ML-r2SCAN predicts that Ca2NiSn3 (Fmmm) has a predicted bandgap of 0.0 eV.